Compound  Symmetry  Method  ωp [eV]
Y8As3NbSe4  R-3m  ML-DFT (r2SCAN)  2.30